Estimates, from a fitted model

For each compound: ML-estimated enthalpy of formation from the elements [eV/atom]; ML-estimated bulk modulus [gigapascals]; ML-estimated room-temperature thermal conductivity [W/(m K)]
PdB2F8 | -2.55, 15, 2.89
potassium hexafluorocobaltate(III) (P2_1/c) | -2.75, 38, 1.64
Nd3Mg2Ag5F18 | -3.05, 74, 0.94
arsenic(III) fluoride | -2.19, 9, 1.29
Ni2Mo3Se4 (P-1) | -0.47, 100, 2.41
Cs10Na3La3Cu2Br26 | -1.93, 15, 0.424
As4Sn3 | -0.10, 48, 12.5
Nb3Zn | -0.05, 180, 16.4